Machine-learning estimates for known or invented materials (not simulated directly)

compound & space group & case & theory & remark & result \\
\hline
copper magnesium indium selenide CuMg2InSe4 & #121 & - & ML-r²SCAN+rVV10 & - & mean κ_lat at 300 K with no phonon–isotope scattering (r2SCAN phonon BTE) 6.5 W/(m K) \\
NaAsSe3 & #4 & - & ML-r²SCAN+rVV10 & - & estimated E_gap 1.31 eV \\
interface of BaGeO3 with PbSnO3, pseudomorphic on SrSnO3(001) & - & - & an ML model of a dielectric-dependent hybrid with spin–orbit coupling & this method failed a lab check & conduction band offset E_c(PbSnO3) − E_c(BaGeO3) 1.73 eV \\
amorphous Ir55Y45 oxide & - & - & ML-r²SCAN with HSE06's shift & a learned potential made the glass; this method failed a lab check & estimated band gap energy by the Tauc method 3.74 eV \\
SiS2 (010)/cubic Sn (100) heterojunction & - & - & ML-r²SCAN+rVV10 with HSE06 band edges & - & valence band offset E_v(SiS2) − E_v(Sn) -2.79 eV \\
WO2(SeO3) & P21/m & N on O's site & ML-DD-RSH-CAM & further charges may be stable & (1-/0) thermodynamic transition level above the valence band edge 2.35 eV \\
Zr3Bi2P2 & R-3m & (10-14) surface & ML-r²SCAN+rVV10 & - & surface energy σ 0.72 J/m² \\
interface of In0.4375Ga0.5625As0.9375Sb0.0625 with InAlAs (In content 6.25%), pseudomorphic on GaSb(001) & - & - & ML-HSE06 with spin–orbit coupling & this method failed a lab check & conduction band offset E_c(In0.0625Al0.9375As) − E_c(In0.4375Ga0.5625As0.9375Sb0.0625) 0.77 eV \\
PbPd gate on a-HfSiO4, with 4.5 O/nm² at the interface & - & - & ML-r2SCAN & a learned potential made the glass & unrelaxed W_sep 1.47 J/m² \\
intermetallic ThYZn6 & #194 & - & ML-r2SCAN & - & B_0 85 GPa \\
intermetallic Ba2RhZn & #194 & - & ML-r2SCAN & without LO-TO splitting & highest-frequency Γ mode without LO–TO splitting 195 cm⁻¹ \\
intermetallic FeCo & #166 & (01-15)-oriented surface & ML-r2SCAN & - & surface energy σ 2.63 J/m² \\
yttrium scandium technetium oxide Y8Sc23TcO48 & #3 & - & ML-r2SCAN & - & conduction-band effective mass 15.9 mₑ \\
MoO2F2 & #2 & - & ML-r²SCAN+rVV10 & - & estimated E_gap 3.11 eV \\
amorphous In86Cr8Sn6 oxide & - & - & ML-r²SCAN+rVV10 & a learned potential made the glass & density ρ 6.70 g/cm3 \\
Co2MnSi (110) on Bi2O2S (110), coincidence cell 3 & - & - & ML-r²SCAN+rVV10 with HSE06 band edges & this method failed a lab check & electron barrier height -0.31 eV \\